Machine-learning estimates, not calculations

When Y at a site normally held by Mg adjacent to an empty O lattice site in periclase (MgO) is calculated with ML-estimated HSE06 (remark: shallow levels aren't counted), the E(+1/0) − E_VBM is 5.73 eV.

When a nearest-neighbor pair of a Cl atom occupying a N site and substitutional Cd on the Si sublattice in orthorhombic Si2N2O is calculated with ML-predicted HSE06 (remark: shallow levels aren't counted), the E(+1/0) − E_VBM is 1.48 eV.

We ran estimated HSE06 on P on Si's site next to interstitial Cu in α-quartz SiO2 (remark: shallow levels aren't counted) and found that its transition level for +2/0 relative to the VBM is 3.85 eV.

When the nearest-neighbour configuration of one Zr atom in place of a host In atom and one C atom in an interstitial position in ZB InP is calculated with ML-predicted HSE06 (remark: shallow levels aren't counted), the +2/+1 ionization level above the VBM is 0.18 eV.

When interstitial hydrogen beside a Sb_Al substitution in w-AlN is calculated with estimated HSE06 (remark: shallow levels aren't counted), the E(+3/+1) − E_VBM is 1.67 eV.

When a complex of Ti at a site normally held by Al and a single Mn atom replacing Al at nearest-neighbour separation in α-Al2O3 is calculated with ML-HSE06 (remark: shallow levels aren't counted), the (-1/-2) level measured from the valence band maximum is 6.8 eV.

We ran ML-predicted HSE06 on the 1NN complex of the Te-on-O substitution with Fe occupying one Zn site in wurtzite ZnO (remark: shallow levels aren't counted) and found that its location of ε(+2/+1) above the valence band edge is 0.38 eV.

We ran estimated HSE06 on the In_i-In_i pair in bixbyite In2O3 (remark: shallow levels aren't counted) and found that its ε(+6/+4) referenced to the valence band edge is 1.76 eV.